melt-quenched amorphous As71Te18Sb11 | ML-r²SCAN+rVV10 (remark: a learned potential made the glass) | density ρ 5.28 g/cm^3